Approximate values from a learned model for real and hypothetical materials (not simulated directly).

With ML-r²SCAN, we obtain for Zn3Sc2HfO9 [P-3m1, no. 164] a single-crystal elastic constant C11 of 251 GPa. With ML-r²SCAN, we obtain for SrCo4Ba4 [P4_2/n, no. 86] a single-crystal elastic constant C11 of 38 GPa. Calculations on GaSnSbPb3O10 [C2, no. 5] with ML-r²SCAN yield a single-crystal elastic constant C11 of 224 GPa. With ML-r²SCAN, we obtain for La3Co2Pt [P4/mmm] a single-crystal elastic constant C11 of 111 GPa. Calculations on Y3Mg3PdCuAu [P-6, no. 174] with ML-r²SCAN yield a single-crystal elastic constant C11 of 95 GPa. Calculations on Sr4La4Si3Pd3 [R-3m, no. 166] with ML-r²SCAN yield a single-crystal elastic constant C11 of 67 GPa. Calculations on SbPdZnIn [P4mm] with ML-r²SCAN yield a single-crystal elastic constant C11 of 109 GPa. With ML-r²SCAN, we obtain for Sr2TaAl2As3 [Immm, no. 71] a single-crystal elastic constant C11 of 113 GPa. With ML-r²SCAN, we obtain for CaGaSn2 [P4/mmm] a single-crystal elastic constant C11 of 71 GPa. With ML-r²SCAN, we obtain for LaCd [Pm-3m, no. 221] a single-crystal elastic constant C11 of 55 GPa. Calculations on Ca5Pu8Co5 [Pmma, no. 51] with ML-r²SCAN yield a single-crystal elastic constant C11 of 66 GPa. Calculations on Cr3Pt [I4/mmm, no. 139] with ML-r²SCAN yield a single-crystal elastic constant C11 of 235 GPa.